ML estimates for possibly hypothetical materials (not calculations)

YSbP$_{4}$O$_{12}$F$_{4}$ in P$\bar{1}$; ML-r²SCAN+rVV10; mean electron mass 1.89 m_e
Ca$_{15}$Gd$_{8}$Zn$_{3}$O$_{30}$ in C2/m; ML-r²SCAN+rVV10 (remark: without LO-TO splitting); top optical phonon 598 cm-1
HgCdBe$_{2}$Te$_{4}$ in I$\bar{4}$; ML-HSEsol; electronic permittivity 7.95
a-Al$_{2}$O$_{3}$/largely disordered CdTc interface, with 2 interfacial O atoms per nm²; ML-r2SCAN (remark: a learned potential made the glass; this method failed a lab check); effective work function 4.46 eV
TiO$_{2}$–ZrO$_{2}$ glass (67 mol% TiO$_{2}$, 33 mol% ZrO$_{2}$); ML-r2SCAN (remark: a learned potential made the glass); static dielectric constant 28.6
C2H3ClCuN in Pnma; ML-HSE06; predicted band gap 3.74 eV
rubidium cadmium tribromide in Pna2$_{1}$; ML-r²SCAN+rVV10; predicted band gap 3.33 eV
Mn7SiO16 in Cmmm; ML-r²SCAN+rVV10; bulk modulus 266 GPa